Estimates only: a machine-learned model predicted what each named method would give, and no value below is a calculation or measurement. Some random noise has been added.

The ML-predicted DFT-r2SCAN value of the interfacial segregation energy for one Mo atom in an interstitial position at the plane of contact between Hf2Ga and SiGe(001) (remark: an idealized interface) is -2.9 eV.
Our ML-predicted DFT-r2SCAN estimate of the relaxed work of adhesion for an interface holding an amount of Ti equivalent to 0.40 ML between Au(001) and IrO2(100) (rutile structure) (remark: not checked against measurements) is 0.8 J/m2.
Density functional theory with ML-predicted DFT-r2SCAN puts the segregation energy (final minus initial energy as the dopant leaves the semiconductor interior for the best interface site) for the HfRh/Ge(001) heterointerface hosting interstitial Ag (remark: an idealized interface) at about -1.3 eV.
As for Be substituting for Si at the boundary between Si(001) and a film of a-ScTaO4 (remark: an idealized interface; a learned potential made the glass), the best-site segregation energy with ML-predicted DFT-r2SCAN comes out at about -1.3 eV.
In the case of the complex formed by Mo incorporated on the Ga sublattice and a N vacancy in wurtzite GaN, the E_bind (positive means attraction) for neutral pair from neutral constituents from ML-predicted DFT-HSE06 is 0.74 eV.
The work of separation (relaxed separated slabs minus the joined interface, per unit area, with the impurity on its preferred side) for TiN(110) (rock salt structure) coated with W(110), with 7.9e14 atoms/cm² of B at the boundary (remark: not checked against measurements), according to ML-predicted DFT-r2SCAN, is 3.5 J/m2.
Note on interstitial Ti next to interstitial vanadium in BN (F-43m): pairing energy (neutral defects, positive means attraction) with ML-predicted DFT-HSE06 is 3.18 eV.
The ML-predicted DFT-r2SCAN functional places the dopant segregation energy (positive if the dopant prefers the semiconductor interior to every interface site) for B occupying one Si site at the interface of Pt2Si (ThH2 type) on SiGe(110) (remark: an idealized interface) at 0.1 eV.
